A fitted model's guesses.

[ML-r2SCAN meta-GGA] orthorhombic Ca2NiO4 [No. 55]: energy of formation = -2.2 eV per atom
[ML-r²SCAN+rVV10] tetragonal RbNa2TaSe4 [No. 121]: estimated band gap = 2.3 eV
[ML-r2SCAN meta-GGA] hexagonal Al [No. 194], dilute-limit Mo incorporation: heat of solution from its element = -0.7 eV
[ML-r²SCAN+rVV10] a-(SiO2)0.612(ZrO2)0.212(La2O3)0.1(Al2O3)0.076 (remark: a learned potential made the glass): formation energy = -3.3 eV/atom